ML estimates (not first-principles results).

compound; method; remark; electron barrier from the first layer into the second [eV]
Sr0.5Pb0.5SnO3/KSbO3 on SrTiO3(001); an ML model of a dielectric-dependent hybrid + SOC; this method failed a lab check; -2.84